Estimates for ideal, clean interfaces

cubic TaN(100) grown on CdZnTe$_2$(100) [zincblende (110)] by ML-predicted r2SCAN+rVV10 (remark: this method failed a lab check: work of separation) → work of separation per unit area 0.8 J m⁻²
ScAlO$_3$(100) grown on YAlO$_3$(100) by ML-predicted r2SCAN+rVV10 → work of separation per unit area 3.8 J m⁻²